ML estimates for materials that may not exist

## Pd (110)/1L SnSe2 junction
ML-r²SCAN+rVV10 with HSE06 band edges results
remark: this method failed a lab check
φBn: 0.2 eV